ML estimates for known or invented materials (not simulated directly):

O-terminated diamond(111) with an IrSn2 overlayer; ML-r2SCAN with HSE06 band edges (remark: this method failed a lab check); n-type barrier height: 4.12 eV
GaSb(001) with a W2B overlayer; ML-r2SCAN with HSE06 band edges (remark: this method failed a lab check); n-type barrier height: 0.38 eV